# Neural-network predictions for known or invented materials (not first-principles results)

AsC2ClLa4O8 (space group P21/m, #11) | ML-r²SCAN+rVV10 | ΔEf -2.85 eV atom⁻¹